Surrogate-model predictions

Task: estimate the surrogate r2SCAN+rVV10 result for La(001) on Mo2N(101) (anti-anatase structure) (remark: this method has passed no lab check, and failed one on pairs that react).
Answer: interfacial work of separation 3.41 J/m^2